cubic Mg₄P₆N₁₂S (space group I-43m, no. 217), silicon substitutional on nitrogen by ML-DFT-HSE06 (remark: further charges may be stable) -> transition level above valence band (+1/0) 3.4 eV
orthorhombic TiSc₂O₅ (space group Pnma, no. 62), temperature: 300 by ML-DFT-r2SCAN -> mean lattice thermal conductivity with one isotope of each element at 300 K by the Boltzmann equation in r2SCAN 5 W/(m K)
crystalline Pb3AlN4 on amorphous ZrO2 with 7 O/nm² between them by ML-DFT-r2SCAN (remark: a learned potential made the glass; this method failed a lab check) -> effective work function 4.8 eV
RbHgTm2Br8 (space group P-1) by ML-r2SCAN+U+rVV10 (remark: 4f levels left out) -> predicted band gap 1.8 eV